At the ML-DFT-HSE06 level, Ca10Bi5Te2Ru3O40 (Cmmm, #65) shows a predicted band gap of 0.93 eV.

At the ML-DFT-HSE06 level, Ir6Ni3Fe6O25 (Cmcm, #63) shows a predicted band gap of 0.05 eV.

According to ML-G0W0 with spin-orbit coupling, Al4CdIn2SiBiSb7 (I-42d, #122) has a predicted band gap of 0.87 eV.

According to ML-DFT-HSE06, MgSrBaAsP (Cmc21, #36) has a predicted band gap of 1.57 eV.

At the ML-DFT-HSE06 level, AlRuSbS2 (Pca21) shows a predicted band gap of 1.77 eV.

At the ML-DFT-HSE06 level, Ag6Mn3Ge3Te4Se8 (Cm, #8) shows a predicted band gap of 1.02 eV.

According to ML-DFT-HSE06, Sn2PrBaS6 (Pmc21, #26) (remark: 4f levels left out) has a predicted band gap of 0.45 eV.

According to ML-DFT-HSE06, Ti3S4 (Fd-3m, #227) has a predicted band gap of 0.00 eV.

At the ML-DFT-HSE06 level, PaKSe2S (Pc, #7) shows a predicted band gap of 1.98 eV.

At the ML-DFT-HSE06 level, Li6AgSbSe10 (Pm) shows a predicted band gap of 1.12 eV.

At the ML-DFT-HSE06 level, Pt3CuCd3PrS2O3 (Pc, #7) (remark: 4f levels left out) shows a predicted band gap of 0.04 eV.

At the ML-DFT-HSE06 level, GeW2O8 (P2/c, #13) shows a predicted band gap of 3.97 eV.

At the ML-DFT-HSE06 level, NaSbO4H2 (P21/c, #14) shows a predicted band gap of 4.51 eV.

According to ML-DD-RSH-CAM, V3Bi3Sr2O14 (P-1, #2) has a predicted band gap of 5.06 eV.

According to ML-DFT-HSE06, CaGa5Si3P5 (P63/mmc) has a predicted band gap of 0.87 eV.

According to ML-DFT-HSE06, RuCrF8 (P-1, #2) has a predicted band gap of 2.58 eV.

At the ML-DFT-HSE06 level, Tm7Bi9O24 (P-1, #2) (remark: 4f levels left out) shows a predicted band gap of 3.42 eV.

According to ML-DFT-HSE06, BiTa2S7 (P21/m) has a predicted band gap of 0.00 eV.

At the ML-DD-r²SCANH with spin-orbit coupling level, Tb2Ba3O5Cl2 (I4/mmm, #139) (remark: 4f levels left out) shows a predicted band gap of 6.23 eV.

According to ML-DFT-HSE06, AlHgSeBr (P3m1, #156) has a predicted band gap of 2.38 eV.

According to ML-DFT-HSE06, FeU3Mg5F24 (I4/m, #87) has a predicted band gap of 2.82 eV.

According to ML-DFT-HSE06, TiPdS2 (P21/c, #14) has a predicted band gap of 0.54 eV.

According to ML-DFT-HSE06, CdSc7In8Te16 (C2/m) has a predicted band gap of 0.00 eV.

At the ML-DFT-HSE06 level, CaSr2S3 (P-3m1, #164) shows a predicted band gap of 3.38 eV.

At the ML-DFT-HSE06 level, C11H15N3O2 (C2/c, #15) shows a predicted band gap of 4.20 eV.

According to ML-DD-RSH-CAM, DyTlS2 (R-3m, #166) (remark: 4f levels left out) has a predicted band gap of 2.32 eV.

At the ML-DFT-HSE06 level, AlCs3As2 (P21/c, #14) shows a predicted band gap of 1.44 eV.

According to ML-DFT-HSE06, P24H22Br6N4O2Pt (P-1, #2) has a predicted band gap of 2.97 eV.

According to ML-GW (G0W0 from r²SCAN), NiB2C2 (P-3m1) has a predicted band gap of 0.53 eV.

At the ML-DFT-HSE06 level, TcReCr2Sr2Ba2O12 (Pmn21, #31) shows a predicted band gap of 1.42 eV.

According to ML-DFT-HSE06, KPbYCl6 (P-31c) has a predicted band gap of 5.60 eV.

At the ML-DFT-HSE06 level, InIr2 (Fd-3m) shows a predicted band gap of 0.00 eV.